Machine-learning estimates, not calculations

P4/nmm PaAs2(001) with a Fm-3m TbTe(100) overlayer
functional: ML-estimated r²SCAN+rVV10
work of interfacial separation: 0.95 J m⁻²

Pnma Cr3C(001) with a P63/mmc La(0001) overlayer
functional: ML-estimated r²SCAN+rVV10
work of interfacial separation: 3.09 J m⁻²